Rough figures, taken from calculations and perturbed at random

With approximate HSE06, we obtain for the tungsten-fluorine pair (W_Hf–F_O) in hafnium zirconate (Pc, monoclinic) (alloy with ordered site occupancy) (remark: some electrons of F_O–W_Hf(-2) may be the host's own) an E(-2/-1) - E_VBM of 4.74 eV.